compound	symmetry	case	method	remark	result
Fm3̄m CeO₂(111)/P2₁3 RhSi(111)	-	-	ML-r²SCAN+rVV10	this method failed a lab check	work of separation 1.98 J/m²
alpha-Cr	-	dilute Mn dopant	ML-r²SCAN	-	heat of solution from its element 0.26 eV
(201) CuGa₃P₂Te₂ surface	P4̄m2	-	ML-RPBE	-	adsorption energy of O by RPBE 0.66 eV
TiN(100)/monolayer SnSe contact	-	-	ML-r²SCAN+rVV10	-	unrelaxed work of separation 0.79 J/m²
Cu(111)/LiF(001)	-	-	ML-r²SCAN+rVV10	this method failed a lab check	work of separation 0.37 J/m²
C₁₆H₁₃Cl	P1̄	-	ML-r²SCAN+rVV10	-	electron effective mass 4.7 electron masses
KY₇Cu₁₅TaO₃₂	P1	-	ML-r²SCAN+U	-	bulk modulus 165 GPa
Sr₅Zn₃Cu₂O₁₀	P2₁/c	-	ML-r²SCAN+U	-	formation energy -2.23 eV per atom
Mg6Nb3TeP3O11	Pnma	Nb vacancy	ML-r²SCAN with HSE06 band edges	further charges may be stable	transition level above valence band (+1/0) 0.44 eV
ZrTiTe₄ (2L)	-	-	ML-r²SCAN+rVV10	this method failed a lab check	work of separation 0.343 J/m²
Sb2SiS6	Cmmm	neutral S vacancy, S-rich	ML-r²SCAN+rVV10	-	formation energy 0.52 eV
(010) Cr₂N surface	Pbcn	-	ML-r²SCAN	-	surface energy 2.16 J/m²
glassy Ge₃₀Sb₆Te₄₈S₁₆	-	-	ML-HSE06	a learned potential made the glass	predicted gap without tail states 1.43 eV
melt-quenched amorphous Fe₈₁Ta₆B₁₃	-	-	ML-r²SCAN	a learned potential made the glass	formation energy 0.07 eV/atom
NaNpS2	R-3m	Np and Na on each other's sites, charge: 0	ML-r²SCAN+rVV10	-	energy to exchange two nearby atoms 1.14 eV
InₓGa₁₋ₓAs (x = 0.875)/InAs₀.₆₂₅P₀.₁₈₇₅Sb₀.₁₈₇₅ heterojunction, strained to InAs (001)	-	-	ML-HSE06 + spin-orbit coupling	this method failed a lab check	hole barrier from the first layer into the second -0.13 eV